Estimates, from a fitted model

Columns: ML-estimated band-gap energy [eV]; ML-estimated thermal conductivity [W/(m K)]; ML-estimated ΔH_f [eV/atom]; ML-estimated low-frequency dielectric constant; ML-estimated bulk modulus [GPa]
Mg0.9Cu0.1O is 3.31 10.4 -2.86 10.0 160
Li4.37Cr0.63TeO6 is 2.70 2.30 -2.06 10.9 90
Sn3Rh2S3 is 0.65 7.7 -0.60 25.8 110
monoclinic Cu1.27Li0.73SnS3 (No. 9) is 1.37 2.04 -0.65 11.5 54
nitrate radical is 3.48 3.27 -0.03 3.72 9
AgCs is 2.31 1.64 0.00 8.2 9
As2.86N3.45O0.55 is 2.84 7.7 0.14 10.0 56
KTe2Sb is 0.50 0.80 -0.56 37.8 24